Ge$_{4}$Te$_{2}$SeS in Fmm2 was studied in ML-r2SCAN+rVV10, where its formation energy equals -0.08 eV per atom.